| Formula | Symmetry | System | Functional | Remark | Result |
|---|---|---|---|---|---|
| CdBa₂Se₃ | Pnma, orthorhombic | - | ML-r²SCAN | - | static permittivity 13.0 |
| AlInZn₃N₄ | Pnma, orthorhombic | - | ML-r²SCAN | - | estimated band gap 0.57 eV |
| Se₃SnO₈ | Immm, orthorhombic | - | an ML model of a calculation of effective masses (r2SCAN on HSE06's structure, without spin-orbit coupling) | - | mean hole mass 3.4 mₑ |
| (Y₂O₃)₀.₄₃₉(TiO₂)₀.₅₆₁ glass | - | - | ML-r²SCAN | a learned potential made the glass | static dielectric constant 21.6 |
| amorphous Ge30As19S51 | - | - | ML-HSE | a learned potential made the glass | estimated gap without tail states 2.36 eV |
| monoclinic ZrO₂(111) on top of palmierite-type Ba₃V₂O₈(011̄2) | - | - | ML-r2SCAN+rVV10 with HSE06 band edges | - | valence offset (film less substrate) 0.43 eV |
| Sr18La2MgTi9O40 | C2/m | - | ML-HSE | - | estimated band gap 3.76 eV |
| β-Li₃Sb(111) on top of cubic Si(100) | - | - | ML-r2SCAN+rVV10 with HSE06 band edges | - | valence offset (film less substrate) 0.27 eV |
| W₄Mo₂Nb₃Y₃O₂₄ (010) surface | Cmce, orthorhombic | - | ML-r²SCAN | - | surface energy 1.31 J/m2 |
| SmIn₃As₄ | I4̄2m, tetragonal | Mg replacing Sm | ML-HSE | further charges may be stable; 4f levels left out | transition level above valence band (0/-1) 0.03 eV |
| amorphous Ti63S21Y16 oxide | - | - | ML-r²SCAN | a learned potential made the glass | formation energy -2.84 eV/atom |
| SmCd₃Ag₄As₂Pd₇ | P321, trigonal | - | ML-r²SCAN | - | plasma frequency 3.64 eV |
| CaMgSn2O6 | P4/mmm | - | ML-r²SCAN | - | hole mass 1.79 m_e |
| (ZnO)₀.₅₈₅(SnO₂)₀.₂₃₄(Al₂O₃)₀.₀₆₄(WO₃)₀.₁₁₇ glass | - | - | ML-r2SCAN+rVV10 | a learned potential made the glass | formation energy -1.93 eV/atom |
| (SiO₂)₀.₄₇₆(ZnO)₀.₄₆₆(B₂O₃)₀.₀₅₈ glass | - | - | ML-r2SCAN+rVV10 | a learned potential made the glass | density 3.41 g/cm³ |
| cubic In₂O₃(100) with a cubic PbS(110) overlayer | - | - | ML-r2SCAN+rVV10 | this method failed a lab check | work of separation 1.35 J/m² |
| Sr2InNbO6 | P21/c | (001) surface | ML-r²SCAN | - | adsorption energy of H by r2SCAN 0.04 eV |
| ScZn₃PS₃ (111) surface | P4/mmm, tetragonal | - | ML-r²SCAN | - | surface energy 0.49 J/m2 |
| Ni₃Ga₆Sc₂Y₂₅La | Cmm2, orthorhombic | - | ML-r²SCAN | - | shear modulus 28.5 GPa |
| Pt₃Co₂ (001) surface | I4/mmm, tetragonal | - | an ML model of the study of adsorption in HSE06 (starting from r2SCAN+rVV10's structures) | - | adsorption energy of O by HSE06 1.95 eV |
| RbCaScS3 | P21/m | interstitial Sc | ML-HSE | further charges may be stable | transition level above valence band (+1/0) 2.69 eV |
| PuPb3 | Pm-3m | neutral Pu vacancy, Pu-rich | ML-r²SCAN | - | defect formation energy 1.88 eV |
| NiGeAs (110) surface | Pmn2₁, orthorhombic | - | ML-RPBE | - | adsorption energy of N by RPBE 1.30 eV |
| Fm-3m Rb2Se(110) on F-43m GaN(110) | - | - | ML-r2SCAN+rVV10 with HSE06 band edges | - | valence offset (film less substrate) 0.36 eV |